# Values estimated by a neural network for real and hypothetical materials

* Bi$_{21}$I$_{8}$O$_{29}$Y (P1): ML-r2SCAN+rVV10 elastic modulus c$_{11}$ 66 GPa